Machine-learning estimates, not calculations

Crystal	Theory	Remark	Work of separation [J/m²]
cubic SrZrO$_3$(110) covered by Al(100)	ML-predicted r2SCAN+rVV10	this method failed a lab check: work of separation	1.4
HoRh(100) covered by LiPb(10$\bar{1}$1)	ML-predicted r2SCAN+rVV10	-	2.83
ZnTe(110) covered by ScGe$_2$(010)	ML-predicted r2SCAN+rVV10	this method failed a lab check: work of separation	0.97
I41md NbP(103) on Pm-3m VIr3(110)	ML-predicted r2SCAN+rVV10	-	4.11
Pnnm CaBr2(110) on P63mc BeO(11-20)	ML-predicted r2SCAN+rVV10	-	0.29
Cmcm NiB(110) on Pm-3m TbZn(110)	ML-predicted r2SCAN+rVV10	-	3.32
RbDyS$_2$(10$\bar{1}$4) covered by MgAu(111)	ML-predicted r2SCAN+rVV10	this method failed a lab check: work of separation	1.04
Mg$_2$Si(110) covered by CdTe(110)	ML-predicted r2SCAN+rVV10	-	1.3
Pnma Co2Si(001) on P63/mmc WB2(10-12)	ML-predicted r2SCAN+rVV10	-	3.85
TcP$_3$(100) covered by AlN(10$\bar{1}$0)	ML-predicted r2SCAN+rVV10	-	2.32
LiPb(11$\bar{2}$0) covered by CoGa(110)	ML-predicted r2SCAN+rVV10	-	1.63
C2/m Ni3Sn4(001) on I-42d CuAlTe2(001)	ML-predicted r2SCAN+rVV10	this method failed a lab check: work of separation	1.11
LaGa$_2$(0001) covered by VTc(100)	ML-predicted r2SCAN+rVV10	-	4.18
Rh(001)/NiSi(111) (MnP type)	ML-predicted r2SCAN+rVV10	this method has passed no lab check, and failed one on pairs that react	4.57
SrMg$_2$As$_2$(10$\bar{1}$1) covered by MnTe(10$\bar{1}$0)	ML-predicted r2SCAN+rVV10	-	0.42
Pm-3m ScPt(110) on I4/mmm Pa(101)	ML-predicted r2SCAN+rVV10	-	3.22
Ti$_5$Se$_4$(110) covered by TaAs$_2$(20$\bar{1}$)	ML-predicted r2SCAN+rVV10	-	1.67
Ca$_3$AsN(100) covered by PrPt$_2$(110)	ML-predicted r2SCAN+rVV10	this method failed a lab check: work of separation	1.92
P63/mmc Nb2GaC(0001) on C2/c SnNb2O6(100)	ML-predicted r2SCAN+rVV10	this method failed a lab check: work of separation	1.58
P63mc CdS(11-20) on Ibam Ba2ZnBi2(010)	ML-predicted r2SCAN+rVV10	-	0.91
SiGe(110) covered by Ca$_3$PN(110)	ML-predicted r2SCAN+rVV10	-	1.34
Ce(001) on V2C(110) (ζ-Fe2N structure)	ML-predicted r2SCAN+rVV10	this method has passed no lab check, and failed one on pairs that react	3.37
NbSi$_2$(0001) covered by HfB$_2$(10$\bar{1}$1)	ML-predicted r2SCAN+rVV10	-	3.64
I4/mcm Zr2Si(101) on I4/mmm In(110)	ML-predicted r2SCAN+rVV10	-	2.37